Values estimated by a neural network (not first-principles results).

ML-r²SCAN run on monoclinic Mn4RhPd3 [C2/c] finished: 12 component of the elastic stiffness tensor in Voigt notation = 119 GPa
ML-r²SCAN run on tetragonal GaLaB12 [P4/mmm] finished: 12 component of the elastic stiffness tensor in Voigt notation = 34 GPa